Estimates, from a fitted model

ML-estimated elastic modulus E [GPa]:
HoO3 | 140
LaAl0.3Pd4.7 | 144
Ti0.3W0.7C | 521
WZrTiC3 | 470
H6InSiN4 | 60
NiNbKO4 | 104
MgGe2O5 | 225
In4CdH5N9 | 83
RuCdSb [F-43m] | 127
monoclinic MnMg3 [C2/m] | 75
Ti0.385Nb0.165Ta0.44V0.01C | 522
V1.25Fe1.75 | 218
Yb0.96Ca0.04 | 24.0
Al0.2Si0.8 | 124
Nb2.37Cr0.63 | 113
LaAl0.3Si1.7 | 114
TaAl | 235
Hf0.76Nb0.24B2 | 546
NbSr6Ge4N5 | 94
Mn2AlAu2 | 104
RuLaC2 | 170
MnAl2Co | 222
Co0.1Fe2.892O4 | 171
Ag2S0.89Se0.11 [P21/c] | 28.2